Estimated by a model fitted to DFT

Mn on Hf's site next to Sr on Hf's site in HfO2 (Pca21) was studied in ML-HSE06, where its binding energy (positive if they attract) (Mn_Hf(-1) + Sr_Hf(-2) → Mn_Hf–Sr_Hf(-3)) equals 0.01 eV. Within surrogate HSE06, the Ca–Li complex (Ca_Zr–Li_i) in baddeleyite (zirconia) is found to have a binding energy (positive if they attract) (between neutral defects) of 3.89 eV. Within ML-estimated HSE06, the B–Te complex (B_Si–Te_C) in 4H-silicon carbide is found to have a binding energy (positive if they attract) (B_Si(-1) + Te_C(0) → B_Si–Te_C(-1)) of 1.49 eV. Within ML-estimated HSE06, interstitial Na next to interstitial Na in alpha-quartz SiO2 (P3221) is found to have a binding energy (positive if they attract) (between neutral defects) of 3.46 eV. Within ML-estimated HSE06, the Cl–Li complex (Cl_O–Li_Al) in corundum (alumina) is found to have a binding energy (positive if they attract) (Cl_O(+1) + Li_Al(+1) → Cl_O–Li_Al(+2)) of 1.43 eV.